compound  space group  case  functional  lattice thermal conductivity in 100 nm grains [W/(m K)]
AlPSe₃  No. 162  T = 300 K  ML-r²SCAN+rVV10  3.30
Ba₄I₃O₂F  No. 69  T = 300 K  ML-r²SCAN  0.80
MnFeGe₂O₆  No. 1  T = 300 K  ML-r²SCAN+U  4.30
Zn₃CdFe₈H₁₈F₆  No. 136  T = 300 K  ML-r²SCAN+U  2.34